{"formula": "junction between indium phosphide and In0.625Al0.375As0.8125Sb0.1875 grown on In0.3125Ga0.6875Sb(110)", "xc": "ML-HSE06 with spin–orbit coupling", "remark": "this method failed a lab check", "conduction-band offset (In0.625Al0.375As0.8125Sb0.1875 minus InP) [eV]": 0.1}
{"formula": "junction between In0.3125Al0.5Ga0.1875As and In0.375Al0.125Ga0.5As grown on InP(001)", "xc": "ML-HSE06 with spin–orbit coupling", "remark": "this method failed a lab check", "conduction-band offset (In0.375Al0.125Ga0.5As minus In0.3125Al0.5Ga0.1875As) [eV]": -0.4}
{"formula": "Al0.9375Ga0.0625P/Al0.8125Ga0.1875P0.875Sb0.125 on AlP(001)", "xc": "ML-HSE06 with spin–orbit coupling", "remark": "this method failed a lab check", "conduction-band offset (Al0.8125Ga0.1875P0.875Sb0.125 minus Al0.9375Ga0.0625P) [eV]": 0.0}
{"formula": "junction between germanium and Si1−xGex (x = 0.5) grown on Si0.59375Ge0.40625(001)", "xc": "ML-HSE06 with spin–orbit coupling", "remark": "this method failed a lab check", "conduction-band offset (Si0.5Ge0.5 minus Ge) [eV]": -0.2}
{"formula": "junction between CdSe1−xTex (x = 0.3125) and InAs1−xPx (x = 0.375) grown on InP(001)", "xc": "ML-HSE06 with spin–orbit coupling", "remark": "this method failed a lab check", "conduction-band offset (InAs0.625P0.375 minus CdSe0.6875Te0.3125) [eV]": -0.1}
{"formula": "junction between Al0.5Ga0.5As0.625P0.375 and Zn0.8125Mg0.1875S0.125Se0.875 grown on ZnSe(110)", "xc": "ML-HSE06 with spin–orbit coupling", "remark": "this method failed a lab check", "conduction-band offset (Zn0.8125Mg0.1875S0.125Se0.875 minus Al0.5Ga0.5As0.625P0.375) [eV]": -0.2}
{"formula": "junction between indium arsenide and InAs1−xPx (x = 0.375) grown on GaSb(001)", "xc": "ML-HSE06 with spin–orbit coupling", "remark": "this method failed a lab check", "conduction-band offset (InAs0.625P0.375 minus InAs) [eV]": 0.2}
{"formula": "junction between InAs1−xPx (x = 0.25) and ZnxMg1−xSe (x = 0.1875) grown on InP(110)", "xc": "ML-HSE06 with spin–orbit coupling", "remark": "this method failed a lab check", "conduction-band offset (Zn0.1875Mg0.8125Se minus InAs0.75P0.25) [eV]": 0.9}
{"formula": "junction between InxGa1−xAs (x = 0.6875) and GaP1−xSbx (x = 0.5) grown on InP(001)", "xc": "ML-HSE06 with spin–orbit coupling", "remark": "this method failed a lab check", "conduction-band offset (GaP0.5Sb0.5 minus In0.6875Ga0.3125As) [eV]": 0.8}
{"formula": "junction between In0.5Ga0.5As0.5625Sb0.4375 and aluminum antimonide grown on InAs(001)", "xc": "ML-HSE06 with spin–orbit coupling", "remark": "this method failed a lab check", "conduction-band offset (AlSb minus In0.5Ga0.5As0.5625Sb0.4375) [eV]": 1.0}
{"formula": "junction between InxAl1−xAs (x = 0.5) and InP1−xSbx (x = 0.125) grown on InP(110)", "xc": "ML-HSE06 with spin–orbit coupling", "remark": "this method failed a lab check", "conduction-band offset (InP0.875Sb0.125 minus In0.5Al0.5As) [eV]": -0.3}
{"formula": "junction between In0.0625Ga0.9375As0.8125P0.1875 and In0.3125Ga0.6875As0.8125P0.1875 grown on In0.5Ga0.5P(001)", "xc": "ML-HSE06 with spin–orbit coupling", "remark": "this method failed a lab check", "conduction-band offset (In0.3125Ga0.6875As0.8125P0.1875 minus In0.0625Ga0.9375As0.8125P0.1875) [eV]": -0.2}
{"formula": "junction between Si1−xGex (x = 0.03125) and Si1−xGex (x = 0.375) grown on Sn(001)", "xc": "ML-HSE06 with spin–orbit coupling", "remark": "this method failed a lab check", "conduction-band offset (Si0.625Ge0.375 minus Si0.96875Ge0.03125) [eV]": 0.2}
{"formula": "junction between In0.3125Ga0.6875As0.25Sb0.75 and In0.375Al0.1875Ga0.4375Sb grown on In0.375Al0.625Sb(110)", "xc": "ML-HSE06 with spin–orbit coupling", "remark": "this method failed a lab check", "conduction-band offset (In0.375Al0.1875Ga0.4375Sb minus In0.3125Ga0.6875As0.25Sb0.75) [eV]": 0.6}
{"formula": "junction between InP1−xSbx (x = 0.375) and In0.3125Ga0.6875As0.5Sb0.5 grown on In0.375Al0.625As(001)", "xc": "ML-HSE06 with spin–orbit coupling", "remark": "this method failed a lab check", "conduction-band offset (In0.3125Ga0.6875As0.5Sb0.5 minus InP0.625Sb0.375) [eV]": 0.1}
{"formula": "Ge0.875Sn0.125/Si0.1875Ge0.6875Sn0.125 on Si0.75Ge0.25(001)", "xc": "ML-HSE06 with spin–orbit coupling", "remark": "this method failed a lab check", "conduction-band offset (Si0.1875Ge0.6875Sn0.125 minus Ge0.875Sn0.125) [eV]": 0.0}
{"formula": "junction between In0.3125Ga0.6875As0.4375P0.125Sb0.4375 and Al0.6875Ga0.3125P0.125Sb0.875 grown on GaSb(001)", "xc": "ML-HSE06 with spin–orbit coupling", "remark": "this method failed a lab check", "conduction-band offset (Al0.6875Ga0.3125P0.125Sb0.875 minus In0.3125Ga0.6875As0.4375P0.125Sb0.4375) [eV]": 0.9}
{"formula": "junction between GaAs1−xSbx (x = 0.75) and HgxMg1−xSe (x = 0.5) grown on GaAs0.625Sb0.375(110)", "xc": "ML-HSE06 with spin–orbit coupling", "remark": "this method failed a lab check", "conduction-band offset (Hg0.5Mg0.5Se minus GaAs0.25Sb0.75) [eV]": -0.6}
{"formula": "junction between AlAs1−xPx (x = 0.75) and AlxGa1−xAs (x = 0.75) grown on GaAs(110)", "xc": "ML-HSE06 with spin–orbit coupling", "remark": "this method failed a lab check", "conduction-band offset (Al0.75Ga0.25As minus AlAs0.25P0.75) [eV]": 0.4}
{"formula": "AlP0.6875Sb0.3125/Si0.25Ge0.75 on Si(110)", "xc": "ML-HSE06 with spin–orbit coupling", "remark": "this method failed a lab check", "conduction-band offset (Si0.25Ge0.75 minus AlP0.6875Sb0.3125) [eV]": 0.4}
{"formula": "junction between AlP1−xSbx (x = 0.4375) and AlP1−xSbx (x = 0.1875) grown on GaAs(001)", "xc": "ML-HSE06 with spin–orbit coupling", "remark": "this method failed a lab check", "conduction-band offset (AlP0.8125Sb0.1875 minus AlP0.5625Sb0.4375) [eV]": -0.2}
{"formula": "junction between Hg0.1875Zn0.8125S0.125Te0.875 and zinc telluride grown on CdS0.125Se0.875(001)", "xc": "ML-HSE06 with spin–orbit coupling", "remark": "this method failed a lab check", "conduction-band offset (ZnTe minus Hg0.1875Zn0.8125S0.125Te0.875) [eV]": 0.6}
{"formula": "junction between GaAs1−xPx (x = 0.0625) and In0.1875Ga0.8125As0.0625P0.9375 grown on GaAs(001)", "xc": "ML-HSE06 with spin–orbit coupling", "remark": "this method failed a lab check", "conduction-band offset (In0.1875Ga0.8125As0.0625P0.9375 minus GaAs0.9375P0.0625) [eV]": 0.2}
{"formula": "In0.5Al0.5As0.125P0.875/GaAs0.8125P0.1875 on GaAs(001)", "xc": "ML-HSE06 with spin–orbit coupling", "remark": "this method failed a lab check", "conduction-band offset (GaAs0.8125P0.1875 minus In0.5Al0.5As0.125P0.875) [eV]": -0.1}